A fitted model's guesses for materials that may not exist:

Calculations on melt-quenched amorphous Ge31.1Sc2.7O66.2 with an ML model of a learned potential yield a dens. of 3.19 g/cc.
Calculations on Ca on Dy's site in Ca4DyO(BO3)3 in Cm with ML-r2SCAN with HSE06 band edges (remark: further charges may be stable; 4f levels left out) yield a (+/0) defect level above the top of the valence band of 0.58 eV.
Calculations on SrDyCuSe3 in Pnma with ML-HSE06 hybrid DFT (remark: 4f levels left out) yield a predicted bandgap energy of 1.86 eV.
Calculations on tetragonal CaHgPtAu2 in P-4 with ML-r2SCAN meta-GGA (remark: without LO-TO splitting) yield a highest optical phonon frequency at Γ of 205 cm⁻¹.
Calculations on orthorhombic Fe2MoO5 in Cmcm with ML-r2SCAN+U yield a ΔE_f of -1.74 eV per atom.
Calculations on a neutral missing Se atom in trigonal La2AlSiSe4 in P-3m1 (Se-rich limit) with ML-HSE06 hybrid DFT yield a defect formation energy of 3.45 eV.
Calculations on melt-quenched amorphous NbSiOH (atomic ratio Nb:Si:O:H = 22:32:11:35, density 2.290 g/cm³) with ML-r2SCAN+rVV10 (remark: a learned potential made the glass) yield a ΔE_f of -0.40 eV per atom.
Calculations on Cu2Be2GeO5 in P-1 with ML-r2SCAN meta-GGA yield an ε_s of 8.8.